Surrogate-model predictions

At the surrogate HSE06 level, In on Ga's site next to interstitial P in zinc-blende GaP shows an equilibrium binding energy at mid-gap of 0.04 eV.